According to ML-DFT-r2SCAN, Ba$_2$Ga$_4$Si in I4/mmm, tetragonal has a Q$_{LSP}$ (−ε′/ε″) at 633 nm of 0.03.
According to ML-DFT-r2SCAN, GdSc4Cd2InGaPd in P-3m1 has a Q$_{LSP}$ (−ε′/ε″) at 633 nm of 0.05.
According to ML-DFT-r2SCAN, Nb$_2$Ru$_5$B$_2$Sb in R$\bar{3}$m, rhombohedral has a Q$_{LSP}$ (−ε′/ε″) at 633 nm of 0.00.
According to ML-DFT-r2SCAN, Na$_2$Cu$_3$ in Fdd2, orthorhombic has a Q$_{LSP}$ (−ε′/ε″) at 633 nm of 1.16.
At the ML-DFT-r2SCAN level, ScAu$_7$Sn$_2$ in I4/mmm, tetragonal shows a Q$_{LSP}$ (−ε′/ε″) at 633 nm of 0.81.
At the ML-DFT-r2SCAN level, Y$_{10}$Zn$_5$In$_6$Cu$_9$ in P$\bar{6}$2m, hexagonal shows a Q$_{LSP}$ (−ε′/ε″) at 633 nm of 0.12.
According to ML-DFT-r2SCAN, La$_{12}$Co$_6$Se in Im$\bar{3}$, cubic has a Q$_{LSP}$ (−ε′/ε″) at 633 nm of 0.12.
At the ML-DFT-r2SCAN level, CaYCu$_2$Si$_2$ in P$\bar{3}$m1, trigonal shows a Q$_{LSP}$ (−ε′/ε″) at 633 nm of 0.65.
According to ML-DFT-r2SCAN, Y$_2$Pd$_4$FeP$_3$ in P$\bar{4}$, tetragonal has a Q$_{LSP}$ (−ε′/ε″) at 633 nm of 0.04.
According to ML-DFT-r2SCAN, Sr$_3$La$_2$Pb$_3$ in P6$_3$/mcm, hexagonal has a Q$_{LSP}$ (−ε′/ε″) at 633 nm of 0.00.
According to ML-DFT-r2SCAN, SrAu$_6$Si$_2$ in P4/n, tetragonal has a Q$_{LSP}$ (−ε′/ε″) at 633 nm of 0.27.
At the ML-DFT-r2SCAN level, KRu in P21/m shows a Q$_{LSP}$ (−ε′/ε″) at 633 nm of 0.09.
At the ML-DFT-r2SCAN level, LaCd$_2$CN in Cmcm, orthorhombic shows a Q$_{LSP}$ (−ε′/ε″) at 633 nm of 0.04.
At the ML-r²SCAN+rVV10 level, PbBiSb in P3m1, trigonal shows a Q$_{LSP}$ (−ε′/ε″) at 633 nm of 2.22.
According to ML-DFT-r2SCAN, Yb2B3 in I-43d has a Q$_{LSP}$ (−ε′/ε″) at 633 nm of 0.22.
According to ML-DFT-r2SCAN, Sr$_{15}$Zr$_4$In$_{19}$Pt in Cmmm, orthorhombic has a Q$_{LSP}$ (−ε′/ε″) at 633 nm of 0.14.
According to ML-DFT-r2SCAN, Ta$_2$Fe$_{10}$Co$_6$Mo in P4mm, tetragonal has a Q$_{LSP}$ (−ε′/ε″) at 633 nm of 0.02.
According to ML-DFT-r2SCAN, Nb2Co in I4/mcm has a Q$_{LSP}$ (−ε′/ε″) at 633 nm of 0.11.
According to ML-DFT-r2SCAN, Hf$_3$Pd$_4$Sb$_4$ in Pbam, orthorhombic has a Q$_{LSP}$ (−ε′/ε″) at 633 nm of 0.00.
According to ML-DFT-r2SCAN, Sr5Al7CuAgIr2 in P21/m has a Q$_{LSP}$ (−ε′/ε″) at 633 nm of 0.22.
According to ML-DFT-r2SCAN, Mn2AlC in R-3m has a Q$_{LSP}$ (−ε′/ε″) at 633 nm of 0.01.
According to ML-DFT-r2SCAN, BaSr$_2$Mg$_2$Ga in P$\bar{3}$m1, trigonal has a Q$_{LSP}$ (−ε′/ε″) at 633 nm of 0.57.
According to ML-DFT-r2SCAN, ScIn4PtRh in P-3m1 has a Q$_{LSP}$ (−ε′/ε″) at 633 nm of 0.15.
According to ML-DFT-r2SCAN, Sc$_5$NiTl$_2$ in Pbam, orthorhombic has a Q$_{LSP}$ (−ε′/ε″) at 633 nm of 0.08.
According to ML-DFT-r2SCAN, Mg$_6$Rh$_2$Au in P$\bar{3}$m1, trigonal has a Q$_{LSP}$ (−ε′/ε″) at 633 nm of 0.27.
At the ML-DFT-r2SCAN level, Ba$_2$Au$_4$AlGa$_3$ in P$\bar{4}$m2, tetragonal shows a Q$_{LSP}$ (−ε′/ε″) at 633 nm of 0.51.
According to ML-DFT-r2SCAN, Sc3TaN2 in R3m has a Q$_{LSP}$ (−ε′/ε″) at 633 nm of 0.10.
According to ML-DFT-r2SCAN, Ca$_3$Mg$_2$Al$_2$Au in Pc, monoclinic has a Q$_{LSP}$ (−ε′/ε″) at 633 nm of 0.61.
At the ML-DFT-r2SCAN level, Y$_3$ScIn$_4$ in Cmmm, orthorhombic shows a Q$_{LSP}$ (−ε′/ε″) at 633 nm of 0.07.
At the ML-DFT-r2SCAN level, LaPtZnGa$_2$ in P4/nmm, tetragonal shows a Q$_{LSP}$ (−ε′/ε″) at 633 nm of 0.30.
According to ML-DFT-r2SCAN, Ca3ZnGa3 in I4/mmm has a Q$_{LSP}$ (−ε′/ε″) at 633 nm of 0.37.
At the ML-DFT-r2SCAN level, Hf$_3$Sr$_2$NbN$_6$ in C2/m, monoclinic shows a Q$_{LSP}$ (−ε′/ε″) at 633 nm of 0.37.